# Values estimated by a neural network for materials that may not exist

Calculations on Ga₈BSn₅ (space group R-3m, #166) with ML-r²SCAN yield a plasma frequency of 5.37 eV.

With ML-r²SCAN, we obtain for the Cr₃Ta/ZrO₂ interface, interfacial oxygen 2 nm⁻² (remark: a learned potential made the glass) a unrelaxed work of separation of 3.45 J/m².

With ML-HSE06+SOC, we obtain for ZnCdSe (Zn fraction 0.625)/HgMgSe (Hg fraction 0.25) on GaSb(001) (remark: this method failed a lab check) a hole barrier from the first layer into the second of 0.44 eV.

Calculations on amorphous Ti0.6Fe0.4O1.8 on InAs with ML-r2SCAN with hybrid band edges (remark: a learned potential made the glass; this method failed a lab check) yield an electron barrier of 2.09 eV.

With ML-r2SCAN+rVV10 with HSE06 band edges, we obtain for the α-Al(100)/orthorhombic MgB₄(101) interface (remark: this method failed a lab check) an electron barrier of 0.75 eV.

With ML-HSE06+SOC, we obtain for ZnMgSe (Zn fraction 0.75)/GaAs₀.₀₆₂₅P₀.₈₇₅Sb₀.₀₆₂₅ on AlAs₀.₀₆₂₅P₀.₉₃₇₅(001) (remark: this method failed a lab check) a hole barrier from the first layer into the second of -0.75 eV.

With ML-HSE06, we obtain for Tc_Ta in TaInO₄ (space group P2/c, #13) (remark: further charges may be stable) a transition level above valence band (0/-1) of 3.03 eV.

With ML-r2SCAN+rVV10 with HSE06 band edges, we obtain for Sn_Bi in Bi₄Cu₃La₃ (space group I-43d, #220) (remark: further charges may be stable) a transition level above valence band (0/-1) of 0.00 eV.